Q: What does ML-HSE06 hybrid DFT give for Sc2Al2O3 (#25)?
A: The estimated band gap is 0.00 eV.

Task: estimate the ML-GW (G₀W₀@r2SCAN) result for SnWF6 (#148).
Answer: estimated band gap 3.23 eV

Q: What does ML-HSE06 hybrid DFT give for SrNd2O4 (#10) (remark: 4f levels left out)?
A: The estimated band gap is 4.48 eV.

Task: estimate the ML-HSE06 hybrid DFT result for CsK2TaTe4 (#62).
Answer: estimated band gap 2.17 eV

Task: estimate the ML-HSE06 hybrid DFT result for BaYAlTe4 (#11).
Answer: estimated band gap 1.29 eV

Q: What does ML-HSE06 hybrid DFT give for Rb2U3ZrO12 (R-3m)?
A: The estimated band gap is 3.76 eV.

Task: estimate the ML-HSE06 hybrid DFT result for Sc7Ge2S6 (Fm-3m).
Answer: estimated band gap 0.00 eV

Task: estimate the ML-HSEsol result for Mg8Hg8Cd15ZnSe32 (P-4).
Answer: estimated band gap 1.53 eV

Task: estimate the ML-HSE06 hybrid DFT result for Sr2Sc2O5 (#12).
Answer: estimated band gap 5.04 eV

Q: What does ML-HSE06 hybrid DFT give for Rb3TaO4 (#62)?
A: The estimated band gap is 5.14 eV.

Task: estimate the ML-HSE06+D3 result for AlHPo (#61).
Answer: estimated band gap 2.31 eV

Q: What does ML-HSE06 hybrid DFT give for Be8SiC5 (#115)?
A: The estimated band gap is 1.55 eV.

Q: What does ML-HSE06 hybrid DFT give for Zr2Pd2AlBi (I-42d)?
A: The estimated band gap is 0.71 eV.

Task: estimate the ML-HSE06 hybrid DFT result for MgZn2Po2S (#44).
Answer: estimated band gap 1.25 eV

Task: estimate the ML-HSE06 hybrid DFT result for Rb3NaIrO4 (C2/c).
Answer: estimated band gap 2.52 eV

Q: What does ML-HSEsol give for Pd2SiSb2Te (#4)?
A: The estimated band gap is 0.00 eV.